Estimates from a network trained on simulations for real and hypothetical materials (not calculations)

| formula | space group | theory | remark | result |
|---|---|---|---|---|
| Li5ScW4O16 | I41/a | ML-r2SCAN shifted to the HSE06 gap | - | birefringence at long wavelengths 0.0168 |
| LaRuB3 | I4mm | ML-r²SCAN | - | volume 12.8 Å³ per atom |
| amorphous C-Hf-B (23 at.% Hf and 7 at.% B, balance C, 2.548 g/cc) | - | ML-r2SCAN+rVV10 | a learned potential made the glass; the potential biases the coordination | mean coordination 4.0 |
| Y6TaC4N | P21/m | ML-r²SCAN | - | Young's modulus 176 GPa |
| PtV2O7 | R-3 | ML-r2SCAN+U | - | predicted least direct gap 1.82 eV |
| MgMn4S8 | P-6 | ML-r²SCAN | - | interband ε2 (1.5 eV) 7.8 |
| CrTc9As19Se | Pm | ML-r2SCAN+rVV10 | - | largest atomic moment 2.59 μB |
| Cr3Si (trichromium silicide) | P42/n | ML-PBEsol | - | net magnetic moment 0.000 μB per atom |